# Machine-learning estimates

ML-r2SCAN meta-GGA predicts that the (101̄1) surface of Zr₃Y₂Ga₃ (P6₃/mcm) has a specific surface energy of 1.57 J/m2. an ML model of the study of adsorption in HSE06 (starting from r2SCAN+rVV10's structures) predicts that the (001) surface of RbCaBi (P4/nmm) has a ΔE_ads(CO) at the HSE06 level of -0.12 eV. ML-HSE06 hybrid DFT predicts that Al on In's site in MgNbRuIn (F-43m) (remark: further charges may be stable) has an acceptor ionization energy (-/0) of 0.87 eV. ML-r2SCAN, without spin-orbit coupling, over all directions predicts that TiCuO₃ (P2₁2₁2) has a m_e* of 3.8 mₑ. ML-r2SCAN meta-GGA gives Ca₂DyNbO₆ (P2₁/c) a low-frequency dielectric constant of 37.5. ML-r2SCAN with HSE06 band edges gives the Zr₅Pb₃–Ge(100) interface (remark: this method failed a lab check) a Φ_Bn of 0.47 eV. ML-r2SCAN+rVV10 gives ordered GeTe₀.₈₇₅S₀.₁₂₅ (R3m) (remark: without LO-TO splitting) a maximum zone-center phonon frequency (no LO-TO splitting) of 221 1/cm. ML-r2SCAN+rVV10 gives the NbC(100)/single-layer InSe junction an unrelaxed work of adhesion of 0.53 J/m2. ML-HSEsol gives Ga31BSe32S16 (Cm) an E_f of -0.69 eV atom⁻¹. ML-PBEsol + spin-orbit coupling gives RhSb (P6₃/mmc) a resistivity ρ at 300 K of 19.2 μΩ cm. ML-r2SCAN+rVV10 gives amorphous Hf59Zr24Al17 oxide (remark: a learned potential made the glass) a per-atom formation energy of -3.64 eV atom⁻¹. ML-r2SCAN+rVV10 predicts that the V(110) [Im3̄m]/W(110) [Im3̄m] interface (remark: this method failed a lab check) has a W_sep of 6.38 J/m2. ML-HSE06 + spin-orbit coupling gives the GaPSb (Sb fraction 0.75)–InAs heterointerface grown on GaSb(001) (remark: this method failed a lab check) a valence-band offset (first layer minus the second layer) of 0.50 eV. ML-r2SCAN meta-GGA gives InGa (P4/mmm) an estimated band-gap energy of 0.00 eV. ML-r2SCAN meta-GGA gives Hf3SnO8 (P2/c) an α_V/3 at 300 K of 4.4 ppm/K. ML-r2SCAN+rVV10 gives the Cd(0001)/single-layer TiS₃ junction an unrelaxed work of adhesion of 0.56 J/m2. ML-r2SCAN meta-GGA predicts that Ta₁₅Al (Pm3̄m) has a bulk modulus K of 196 GPa. ML-r2SCAN meta-GGA gives lanthanum oxysulphide (La₂O₂S) (P3̄m1) a high-frequency dielectric constant of 4.80. ML-HSE06 hybrid DFT predicts that BaLa2AlO4N (I4/mcm) has an estimated band-gap energy of 2.91 eV. ML-HSE06 hybrid DFT gives a substitutional aluminum impurity at the zinc site in Cd₂ZnTe₂Se (Cmc2₁) (remark: further charges may be stable) a (0/+) donor level above the valence band of 1.77 eV. an ML model of a dielectric-dependent hybrid + spin-orbit coupling gives the K₀.₅Ag₀.₅TaO₃–PbHf₀.₂₅Ti₀.₇₅O₃ heterointerface grown on SrZr₀.₇₅Hf₀.₂₅O₃(001) (remark: this method failed a lab check) a conduction-band offset (second layer minus the first layer) of -0.32 eV. ML-r2SCAN with HSE06 band edges gives the LaH₂–Si(100) interface (remark: this method failed a lab check) a Φ_Bn of 0.08 eV. ML-r2SCAN meta-GGA predicts that a neutral zirconium vacancy in ScZrAg₄ (P4/mmm) (Zr-rich) has an energy of formation of 1.93 eV. ML-r2SCAN+rVV10 predicts that Rb2MnTiSe4 (Fddd) has an estimated band-gap energy of 1.59 eV.